ML-r2SCAN+U+rVV10 and HSE06 gives monoclinic RbKNi4Co2O12 [C2/m, #12] an ε_s of 8.8.